Surrogate-model predictions

{"formula": "TiO₂", "sg": "I4₁/amd", "case": "Ru interstitial migration, anatase, neutral charge state", "xc": "surrogate r²SCAN", "migration barrier [eV]": 1.3}
{"formula": "ZrO₂", "sg": "P2₁/c", "case": "Au interstitial migration, monoclinic, 2+ charge state", "xc": "ML-r²SCAN", "migration barrier [eV]": 3.17}
{"formula": "LiTaO3", "sg": "R3c", "case": "Co migration by the interstitial mechanism, rhombohedral, charge 0", "xc": "ML-estimated r²SCAN", "migration barrier [eV]": 0.71}
{"formula": "In₂O₃", "sg": "Ia3̄", "case": "Hf interstitial migration, bixbyite, 2+ charge state", "xc": "estimated r²SCAN", "migration barrier [eV]": 1.94}
{"formula": "GaP", "case": "Mo interstitial migration, 2+ charge state", "xc": "surrogate r²SCAN", "migration barrier [eV]": 1.33}
{"formula": "Y₃Al₅O₁₂", "sg": "Ia3̄d", "case": "As interstitial migration, garnet, 1+ charge state", "xc": "ML-estimated HSE06", "migration barrier [eV]": 0.86}
{"formula": "ZrSiO₄", "sg": "I4₁/amd", "case": "Sb interstitial migration, zircon-type, 3+ charge state", "xc": "estimated r²SCAN", "migration barrier [eV]": 1.41}
{"formula": "CoSi₂", "sg": "Fm3̄m", "case": "diffusion of the Ga_Si-V_Si complex, fluorite-type", "xc": "surrogate r²SCAN", "migration barrier [eV]": 2.07}
{"formula": "AlAs", "case": "Ca interstitial migration, 2+ charge state", "xc": "surrogate r²SCAN", "migration barrier [eV]": 1.56}
{"formula": "MoS₂", "sg": "P6₃/mmc", "case": "O interstitial migration, bulk 2H, 2- charge state", "xc": "surrogate HSE06", "migration barrier [eV]": 1.55}
{"formula": "NiSi2", "sg": "Fm-3m", "case": "Ge migration by the vacancy mechanism, fluorite-type, on Ni's site, paired with a vacancy of Ni", "xc": "surrogate r²SCAN", "migration barrier [eV]": 3.22}
{"formula": "BN", "sg": "F4̄3m", "case": "Nb interstitial migration, zinc-blende, neutral charge state", "xc": "surrogate r²SCAN", "migration barrier [eV]": 2.21}
{"formula": "WSe2", "sg": "P63/mmc", "case": "Ti migration by the interstitial mechanism, bulk 2H, charge +2", "xc": "surrogate r²SCAN", "migration barrier [eV]": 1.48}
{"formula": "CaF₂", "sg": "Fm3̄m", "case": "Sn interstitial migration, fluorite-type, 2+ charge state", "xc": "ML-r²SCAN", "migration barrier [eV]": 1.75}
{"formula": "NiSi", "sg": "Pnma", "case": "F interstitial migration, orthorhombic", "xc": "estimated r²SCAN", "migration barrier [eV]": 0.55}
{"formula": "GaAs", "sg": "F-43m", "case": "Bi migration by the interstitial mechanism, zinc-blende, charge -1", "xc": "surrogate r²SCAN", "migration barrier [eV]": 1}